{"formula": "BaLa₄Ti₄O₁₅", "sg": "P3c1", "xc": "ML-DFT (r2SCAN)", "electron effective mass [m0]": 3.6}
{"formula": "Fr4HgS11", "sg": "Pbca", "xc": "ML-HSE06+D3", "formation energy [eV atom⁻¹]": -0.63}
{"formula": "VCr₇Si₈", "sg": "P2₁3", "xc": "ML-DFT (r2SCAN)", "average linear thermal expansion coefficient at 300 K [ppm/°C]": 8.5}
{"formula": "Rh₂SiIn", "sg": "P4/mmm", "case": "(102) face", "xc": "ML-DFT (r2SCAN)", "work function Φ [eV]": 4.72}
{"formula": "LiZnGaSe₃", "sg": "P2₁", "xc": "ML-hybrid DFT (HSE06)", "formation energy [eV atom⁻¹]": -0.98}
{"formula": "Y₃AlSb₄Pd₈S₂₄", "sg": "P2₁/m", "xc": "ML-r²SCAN+rVV10", "estimated VBM–CBM gap [eV]": 0.70}
{"formula": "zinc(II) sulfide", "sg": "Cmc2₁", "case": "(010) face", "xc": "ML-r²SCAN+rVV10", "ionization energy [eV]": 6.35}
{"formula": "a-Hf₁₈.₆Mg₁₅.₅Ta₃.₈O₆₂.₁", "xc": "ML-r²SCAN+rVV10", "remark": "a learned potential made the glass", "Young's modulus (Y) [GPa]": 138}
{"formula": "CaPd₂B₂C", "sg": "F-43m", "case": "(110) face", "xc": "ML-DFT (r2SCAN)", "work function Φ [eV]": 3.58}
{"formula": "Fm-3m LaTe(100) on R-3c LaAlO3(10-14)", "xc": "ML-r²SCAN+rVV10 with HSE06 band edges", "remark": "this method failed a lab check", "Φ_Bn [eV]": 0.66}
{"formula": "SnSiVO₆", "sg": "P4₂nm", "xc": "ML-r²SCAN+U and HSE06", "static k value": 25.4}
{"formula": "Al0.625Ga0.375Sb/AlAs0.5Sb0.5 on In0.6875Ga0.3125As(001)", "xc": "ML-HSE06 + spin-orbit coupling", "remark": "this method failed a lab check", "conduction band offset of AlAs₀.₅Sb₀.₅ with respect to Al₀.₆₂₅Ga₀.₃₇₅Sb [eV]": -0.15}
{"formula": "amorphous Ta73Nb17Ge10 oxide", "xc": "ML-r²SCAN+rVV10", "remark": "a learned potential made the glass", "density ρ [g cm⁻³]": 6.57}
{"formula": "cobalt tetraborate", "sg": "Fdd2", "xc": "ML-r²SCAN+U", "shear modulus G [GPa]": 135}
{"formula": "Ag₂TaNbTe₅", "sg": "P1", "xc": "ML-r²SCAN+rVV10", "shear modulus G [GPa]": 19.2}
{"formula": "gallium(III) phosphide", "sg": "P6₃mc", "case": "Mg-on-Ga substitution", "xc": "ML-DD-RSH-CAM", "remark": "further charges may be stable", "acceptor ionization energy (-/0) [eV]": 0.05}
{"formula": "Sr₄Ca₂AsP₂N₉", "sg": "P2₁/m", "case": "neutral N vacancy, N-rich", "xc": "ML-DFT (r2SCAN)", "formation energy [eV]": 2.14}
{"formula": "Pb (001) bonded to MgCO₃ (10−14)", "xc": "ML-r²SCAN+rVV10 with HSE06 band edges", "Φ_Bn [eV]": 2.44}
{"formula": "Na₄Al₃Ge₃O₁₂Br sodalite", "xc": "ML-DFT (r2SCAN)", "clamped-ion dielectric permittivity ε(∞)": 2.37}
{"formula": "SnSe", "sg": "Cmcm", "xc": "ML-HSE06, on the structure from rev-vdW-DF2", "electronic contribution to the relative permittivity at the HSE06 level": 20.2}
{"formula": "a-SiO₂/a-HfO₂ (oxide layer: 50% La + 50% Sc, 10.9×10¹⁴ cations/cm²)", "xc": "ML-DFT (r2SCAN)", "remark": "a learned potential made the glass; this method failed a lab check; the HfO2 is largely crystalline", "gate threshold voltage shift [V]": -0.418}
{"formula": "Cu2PdO3", "sg": "Pnna", "xc": "ML-DFT (r2SCAN)", "estimated VBM–CBM gap [eV]": 0.56}
{"formula": "CuAuTe₂S₂", "sg": "P2/c", "xc": "ML-r²SCAN+rVV10", "shear modulus G [GPa]": 23.1}
{"formula": "BaBi/a-Al₂O₃ interface", "xc": "ML-DFT (r2SCAN)", "remark": "a learned potential made the glass; this method failed a lab check", "effective work function of the metal on the dielectric [eV]": 3.39}
{"formula": "CoRuAl₂", "sg": "P4/mmm", "xc": "ML-DFT (r2SCAN)", "formation energy [eV atom⁻¹]": -0.62}
{"formula": "YGa₂ (10-11) [P6/mmm] contact to Ba₃P₂O₈ (0001) [R-3m]", "xc": "ML-r²SCAN+rVV10 with HSE06 band edges", "remark": "this method failed a lab check", "Φ_Bn [eV]": 3.87}
{"formula": "CuHg₂GaTe₄", "sg": "I-42m", "case": "(102) face", "xc": "ML-r²SCAN+rVV10", "surface energy [J/m2]": 0.37}
{"formula": "Sr₄Mn₃Sn", "sg": "Pmm2", "xc": "ML-DFT (r2SCAN)", "plasma frequency [eV]": 1.71}
{"formula": "FrPb2I4Cl", "sg": "P21/c", "xc": "ML-hybrid DFT (HSE06)", "estimated VBM–CBM gap [eV]": 3.20}
{"formula": "face-centered cubic zinc metal", "case": "dilute limit of Pt doping", "xc": "ML-DFT (r2SCAN)", "solution energy relative to the elemental solute [eV]": -1.16}
{"formula": "Y₄P₃Se", "sg": "Cmmm", "xc": "ML-r²SCAN+rVV10", "shear modulus G [GPa]": 64}
{"formula": "a-SiN₀.₃₃₃ (mass density 2.821 g cm⁻³)", "xc": "ML-r²SCAN+rVV10", "remark": "a learned potential made the glass", "Young's modulus (Y) [GPa]": 170}